## Ti3ZrSi4 (Pm)
ML-DFT-r2SCAN results
predicted electronic band gap: 0.00 eV

## Ba₂In₃Sn₄ (Cmce)
ML-DFT-r2SCAN results
predicted electronic band gap: 0.00 eV